Predictions of a model fitted to DFT for possibly hypothetical materials (not simulated directly).

amorphous zinc magnesium gallium indium oxide (Mg/(Zn+Mg+Ga+In) = 0.27, Ga/(Zn+Mg+Ga+In) = 0.11, In/(Zn+Mg+Ga+In) = 0.1) / ML-r2SCAN+rVV10 (remark: a learned potential made the glass) / E_form: -2.0 eV/atom
Zr₅Si₃/β-Ga₂O₃(-201) / ML-DFT-r2SCAN / interface energy E_int: -2.8 J/m^2
SrAl₂Te₄ [I422, No. 97], neutral Al monovacancy, Al-rich / ML-r2SCAN+rVV10 / ΔEf: 3.6 eV
β-Al0.75Ga1.25O3/β-Al1.5Ga0.5O3 on β-Lu2O3(001) / an ML model of a dielectric-dependent hybrid + spin-orbit coupling (remark: this method failed a lab check) / valence-band offset (β-Al₀.₇₅Ga₁.₂₅O₃ minus β-Al₁.₅Ga₀.₅O₃): 0.3 eV
amorphous lanthanum hafnium tantalum oxide (Hf/(La+Hf+Ta) = 0.26, Ta/(La+Hf+Ta) = 0.16) / ML-r2SCAN with HSE06's shift (remark: a learned potential made the glass; this method failed a lab check) / predicted Eg (Tauc): 5.2 eV
Ti₃B₂S₂ [P-6m2, No. 187], (0001) surface / ML-r2SCAN+D4 / workfunction: 5.3 eV
crystalline WN on amorphous HfSiO4 / ML-DFT-r2SCAN (remark: a learned potential made the glass) / unrelaxed Wad: 1.4 J/m^2
La₃Al [Pm-3m, No. 221], (Al_La + La_Al) defect complex, charge: 0 / ML-DFT-r2SCAN / antisite pair formation energy (nearby sites): 1.2 eV